The following values are all machine-learning estimates of the named functional's results, rather than calculations or measurements. Some random noise has been added.

For reference, the ML-predicted HSE06 binding energy of the complex (positive if bound) for neutral defects for the Al-Si pair (Al_i–Si_Ce) in ceria (CeO2) (Fm-3m, no. 225) is about 2.96 eV.
ML-predicted HSE06 predicts the binding energy Eb (neutral pair from neutral constituents, energy cost of separating the pair) for a B–Mo defect pair (Bᵢ–Mo_{N}) in disilicon dinitride oxide (Si₂N₂O) (Cmc2₁) to be about 6.21 eV.
Within ML-predicted r2SCAN, the energy of segregation (dopant at the optimal interface site minus dopant in the semiconductor) for one Mn atom in an interstitial position at the interface between hafnium disilicide (C49) and SiGe(001) (remark: an idealized interface) comes to -2.9 eV.
For the binding energy (positive if they attract) (between neutral defects) of the Br-As pair (BrN–AsSi) in beta-Si3N4, ML-predicted HSE06 yields 2.9 eV.
Q: What is the ML-predicted HSE06 binding energy (positive if they attract) (between neutral defects) for a nearest-neighbor Te_Sb–Na_i pair in Ga1 Sb1? A: 0.4 eV.
The ML-predicted HSE06 attachment energy (one extra neutral interstitial joining a neutral cluster, positive if bound) for the Sb3V complex in Ge with an extra Ti atom between lattice sites attached is about 1.3 eV.
The ML-predicted HSE06 result for the pair binding energy for neutral pair from neutral constituents (positive means attraction) of the Na-Be pair (NaCd–BeCd) in zinc-blende cadmium telluride (F-43m, #216) is 0.6 eV.
What does ML-predicted HSE06 give for the binding energy (positive if they attract) (between neutral defects) of interstitial Mn adjacent to interstitial S (Mn<sub>i</sub>–S<sub>i</sub>) in zinc-blende SiGe (F-43m, alloy in an ordered configuration)? 1.1 eV.
The ML-predicted r2SCAN+rVV10 result for the work of adhesion (energy per area to part the interface into relaxed surfaces, leaving the impurity where the energy is lower) of an interface holding 4.0 H atoms per square nanometre between iridium(111) and zinc oxide (10-10) (wurtzite type) (remark: this method failed a lab check: a work of adhesion's change between two substrates) is 1.7 J m-2.
[ML-predicted HSE06] The pairing energy (positive = bound) for neutral pair from neutral constituents for the fluorine-palladium pair (Fᵢ–Pdᵢ) in zinc-blende Si₀.₅Ge₀.₅ (F4̄3m, ordered mixed crystal) is 0.5 eV.
The short answer is that the ML-predicted HSE06 E_bind (isolated defects minus complex) for neutral defects for a hydrogen interstitial defect neighboring substitutional vanadium on the hafnium site in hafnon (HfSiO₄) is 2.54 eV.
Based on ML-predicted r2SCAN+rVV10, the work of adhesion (energy per area to part the interface into relaxed surfaces, leaving the impurity where the energy is lower) for titanium(0001)/calcium fluoride (111) (fluorite type) with Si at 11.2 atoms per nm² between film and substrate (remark: this method failed a lab check: a work of adhesion's change between two substrates) is estimated at 0.4 J m-2.
Using ML-predicted HSE06, we find that the binding energy E$_b$ (neutral pair from neutral constituents, isolated defects minus complex) for Mg on Ge's site next to interstitial Cr in diamond-cubic Ge (Fd-3m) is 2.0 eV.
At the ML-predicted HSE06 level, the trap binding energy (last interstitial only, all species neutral, positive if trapped) for the Ta interstitial attached to a dopant-vacancy complex of composition Zn2V in diamond-cubic Ge (Fd-3m) is 2.9 eV.
With exchange and correlation described by ML-predicted r2SCAN, the segregation energy per atom (most stable interface position minus a position inside the semiconductor) for the Zr interstitial where a-ScTaO$_4$ meets SiGe(001) (remark: an idealized interface; a learned potential made the glass) is -4.95 eV.
The ML-predicted r2SCAN data give the segregation energy (minimum dopant energy over interface sites minus its energy within the semiconductor) for a single Mo interstitial located at the silicon(001)/a-ScTaO$_4$ boundary (remark: an idealized interface; a learned potential made the glass) as -0.1 eV.
